Estimates from a network trained on simulations for known or invented materials.

| Crystal | Symmetry | Case | Theory | Remark | Result |
|---|---|---|---|---|---|
| SiO₂/HfO₂ (amorphous, oxide dipole layer with Ti/Eu = 75/25) | - | - | ML-r²SCAN | a learned potential made the glass; this method failed a lab check; the HfO2 is largely crystalline | threshold shift -0.143 V |
| trigonal Hf₂AlAu | P3̄m1, no. 164 | - | ML-r²SCAN | - | plasma frequency 3.85 eV |
| tetragonal Nb₃Hf₂Pt | P4/mmm, no. 123 | - | ML-r²SCAN | - | predicted band gap 0.00 eV |
| orthorhombic K₂AgSb | Cmcm, no. 63 | W replacing Ag (WAg) | ML-r2SCAN+rVV10 with HSE06 band edges | further charges may be stable | transition level above valence band (0/-1) 1.61 eV |
| monoclinic CsNaAgF₆(201̄) slab | C2, no. 5 | - | ML-r²SCAN | - | surface energy 0.17 J/m2 |
| P6₃/mmc TaS₂(0001)/Pnma CaSc₂O₄(001) junction | - | - | ML-r2SCAN+rVV10 | this method failed a lab check | work of separation 0.52 J/m² |
| monoclinic Sr₂GaSbO₆ | P2₁/c, no. 14 | - | ML-r2SCAN+rVV10 | - | bulk modulus 170 GPa |
| P6₃/mmc Pr(0001)/Pnma Sr₂Ge(100) junction | - | - | ML-r2SCAN+rVV10 | this method failed a lab check | work of separation 1.06 J/m² |
| rhombohedral CdAlSbSe | R3m, no. 160 | Ni replacing Cd (NiCd) | ML-HSE | further charges may be stable | transition level above valence band (0/-1) 0.80 eV |
| amorphous SiO₂/HfO₂ with a mixed-oxide dipole layer (50% Gd, 50% Ti, 10.9×10¹⁴ cations/cm²) | - | - | ML-r²SCAN | a learned potential made the glass; this method failed a lab check; the HfO2 is largely crystalline | threshold shift -0.221 V |
| orthorhombic W₄NbH₂(140) slab | Pbam, no. 55 | - | ML-r²SCAN | - | surface energy 2.82 J/m2 |
| trigonal KTlPuCl₆ | P3̄1c, no. 163 | - | ML-r2SCAN+rVV10 | - | shear modulus 6.0 GPa |
| monoclinic Ba₂InBiO | P2₁/m, no. 11 | - | ML-r2SCAN+rVV10 | - | mean electron effective mass 0.224 m_e |
| rhombohedral Pr₂Co₁₄Al₃(011̄2) slab | R3m, no. 160 | - | ML-RPBE | - | adsorption energy of S by RPBE -2.67 eV |
| orthorhombic Ca₄Au₃Zn | Pmm2, no. 25 | - | ML-r²SCAN | - | bulk modulus 46.8 GPa |
| Pm3̄m ThTe(110)/P1̄ Mg₂Nb₂O₇(001) contact | - | - | ML-r2SCAN+rVV10 with HSE06 band edges | this method failed a lab check | electron barrier 0.39 eV |